Surrogate-model predictions

Th(100) [Fm-3m] on top of FeAl6(100) [Cmcm]; ML-r2SCAN+rVV10; work of separation (WoS): 2.7 J m-2
Co2AlSi2(0001) [P-3m1] on top of NbSi2(10-11) [P6_222]; ML-r2SCAN+rVV10; work of separation (WoS): 3.2 J m-2
Ga2Te5(101) [I4/m] on top of Ga2AsP(112) [P-4m2] [zincblende (110)]; ML-r2SCAN+rVV10; work of separation (WoS): 0.9 J m-2
K2Te(110) [Fm-3m] on top of PbZrO3(100) [Pbam]; ML-r2SCAN+rVV10; work of separation (WoS): 0.6 J m-2
Dy2O2Te(103) [I4/mmm] on top of InGaAs2(100) [P-4m2] [zincblende (110)]; ML-r2SCAN+rVV10; work of separation (WoS): 0.7 J m-2
P6322 Ni3N(10-11) on Pm-3m BaZrO3(100); ML-r2SCAN+rVV10 (remark: this method failed a lab check: work of separation); work of separation (WoS): 2.4 J m-2
ZrC(100) [Fm-3m] on top of YMg(100) [Pm-3m]; ML-r2SCAN+rVV10; work of separation (WoS): 2.2 J m-2
TmAu(110) [Pm-3m] on top of TiW(100) [Fd-3m] [bcc (100)]; ML-r2SCAN+rVV10; work of separation (WoS): 2.9 J m-2
V8N(100) [P4_2/mnm] on top of BaSnO3(100) [Pm-3m]; ML-r2SCAN+rVV10 (remark: this method failed a lab check: work of separation); work of separation (WoS): 3.7 J m-2
Fm-3m Rh(111) on F-43m ZnSe(111)A; ML-r2SCAN+rVV10 (remark: this method failed a lab check: work of separation); work of separation (WoS): 1.6 J m-2
TaN(100) [Fm-3m] on top of OsAl2(101) [I4/mmm]; ML-r2SCAN+rVV10 (remark: this method failed a lab check: work of separation); work of separation (WoS): 3.4 J m-2
Ru(0001) bonded to SrMoO4(001); ML-r2SCAN+rVV10 (remark: this method failed a lab check: a work of adhesion's change between two substrates); interfacial cleavage energy: 1 J m-2
NbIr3(100) [Pm-3m] on top of IrGe(001) [Pnma]; ML-r2SCAN+rVV10; work of separation (WoS): 4.3 J m-2
Cu(100) [Fm-3m] on top of NdTe(100) [Fm-3m]; ML-r2SCAN+rVV10; work of separation (WoS): 1.6 J m-2
V3S(101) [I-42m] on top of ZnV2O6(001) [C2/m]; ML-r2SCAN+rVV10 (remark: this method failed a lab check: work of separation); work of separation (WoS): 2.4 J m-2
La2O2Te(102) [I4/mmm] on top of SrCaSn(001) [Pnma]; ML-r2SCAN+rVV10; work of separation (WoS): 0.7 J m-2
CoGe2(110) [Cmce] on top of K2PtS2(011) [Immm]; ML-r2SCAN+rVV10 (remark: this method failed a lab check: work of separation); work of separation (WoS): 1 J m-2
AuSn4(010) [Ccce] on top of PdS(001) [P4_2/m]; ML-r2SCAN+rVV10 (remark: this method failed a lab check: work of separation); work of separation (WoS): 1.4 J m-2
TaB(010) [Cmcm] on top of Ti3AlC2(0001) [P6_3/mmc]; ML-r2SCAN+rVV10; work of separation (WoS): 5.4 J m-2
TiO2(100) [P4_2/mnm] on top of AlTaO4(010) [Pbcn]; ML-r2SCAN+rVV10; work of separation (WoS): 1.1 J m-2
NbN(10-10) [P-6m2] on top of RbLuSe2(10-11) [R-3m]; ML-r2SCAN+rVV10 (remark: this method failed a lab check: work of separation); work of separation (WoS): 0.3 J m-2
P-6m2 NbN(10-10) on P42/mnm ZnF2(110); ML-r2SCAN+rVV10 (remark: this method failed a lab check: work of separation); work of separation (WoS): 1 J m-2
Os(0001) bonded to YF3(111); ML-r2SCAN+rVV10 (remark: this method failed a lab check: a work of adhesion's change between two substrates); interfacial cleavage energy: 0.7 J m-2
NiGe(101) [Pnma] on top of Rb2Se3(110) [Cmc2_1]; ML-r2SCAN+rVV10 (remark: this method failed a lab check: work of separation); work of separation (WoS): 1 J m-2
Ti3AlC(110) [Pm-3m] on top of SrS2(112) [I4/mcm]; ML-r2SCAN+rVV10 (remark: this method failed a lab check: work of separation); work of separation (WoS): 3.6 J m-2
BaTiO3(210) [P4mm] on top of CaMg2Sb2(0001) [P-3m1]; ML-r2SCAN+rVV10; work of separation (WoS): 1.3 J m-2
ZrB2(10-11) [P6/mmm] on top of ZrS2(0001) [P-3m1]; ML-r2SCAN+rVV10 (remark: this method failed a lab check: work of separation); work of separation (WoS): 1 J m-2
YF3(101) [Pnma] on top of YI3(0001) [R-3]; ML-r2SCAN+rVV10; work of separation (WoS): 0.2 J m-2
Ti2O3(11-20) [R-3c] on top of BaPd(010) [Cmcm]; ML-r2SCAN+rVV10; work of separation (WoS): 0.9 J m-2
SrTe(100) [Fm-3m] on top of Ba3P14(010) [P2_1/c]; ML-r2SCAN+rVV10; work of separation (WoS): 0.3 J m-2
Cu3Sn(001) [Pmmn] on top of ZnWO4(110) [P2/c]; ML-r2SCAN+rVV10 (remark: this method failed a lab check: work of separation); work of separation (WoS): 0.9 J m-2
Nb3Sn(111) [Pm-3n] on top of La2GeI2(0001) [R-3m]; ML-r2SCAN+rVV10 (remark: this method failed a lab check: work of separation); work of separation (WoS): 0.8 J m-2